These calculated values have been blurred a little, so none is exact

approximate HSE06 gives arsenic at a silicon site next to phosphorus substituting for silicon in alpha-quartz SiO2 (P3221) a reaction energy gain for As_Si(+1) + P_Si(+1) → As_Si–P_Si(+2) of -1.46 eV. approximate HSE06 predicts that a vacancy of Zr next to interstitial H in monoclinic ZrO2 (remark: v_Zr can rearrange into a lower defect) has an energy released by the reaction v_Zr(-4) + H_i(+1) → v_Zr–H_i(-3) of 2.04 eV. approximate HSE06 gives a single S atom replacing Si as a nearest neighbour of substitutional Al on the Si site in silicon a binding energy with pair and constituents neutral of 1.63 eV. approximate HSE06 gives Mn at a Ga site next to O in place of one N atom in wurtzite GaN (P63mc) a complex binding energy with E_F at mid-gap of 1.35 eV. approximate HSE06 predicts that As on Ge's site next to Ga on Ge's site in germanium has a complex binding energy with E_F at the valence band's top of 0.42 eV. approximate HSE06 predicts that the nearest-neighbour pair of interstitial H and a vacant C site in zinc-blende SiC (remark: the atom fills the vacancy) has a binding energy for E_F pinned at the valence band's top of 0.72 eV. approximate HSE06 gives a complex of substitutional magnesium on the hafnium sublattice and strontium at a hafnium site in monoclinic HfO2 (remark: the host may rearrange around Mg_Hf–Sr_Hf(0); the host may rearrange around Sr_Hf(0)) an energy gain upon Mg_Hf(0) + Sr_Hf(0) → Mg_Hf–Sr_Hf(0) of 1.39 eV. approximate HSE06 predicts that Li on Ga's site next to Sn on Ga's site in β-Ga2O3 (C2/m) has a binding energy for all-neutral constituents of 3.81 eV.